{"compound": "Cd2UO5", "space_group": "Cmc21", "method": "ML-HSE06", "estimated band gap [eV]": 3.68}